## Ca3CdSc3Se8 (No. 166)
ML-DFT-r2SCAN results
interband ε_2 at 0.75 eV: 0.286

## B2Co5Y3 (No. 127)
ML-DFT-r2SCAN results
interband ε_2 at 0.75 eV: 38.3

## Ga3Y2Zn (No. 69)
ML-DFT-r2SCAN results
interband ε_2 at 0.75 eV: 15.8

## Ag14Au2Ba22Si28Y (No. 12)
ML-DFT-r2SCAN results
interband ε_2 at 0.75 eV: 18.9

## Sr2Tb (No. 74)
ML-DFT-r2SCAN results
interband ε_2 at 0.75 eV: 35.8

## LiS2Y4 (No. 63)
ML-DFT-r2SCAN results
interband ε_2 at 0.75 eV: 31.3

## B4Ba2NiRu4 (No. 69)
ML-DFT-r2SCAN results
interband ε_2 at 0.75 eV: 34.9

## PtRhRu2 (No. 123)
ML-DFT-r2SCAN results
interband ε_2 at 0.75 eV: 116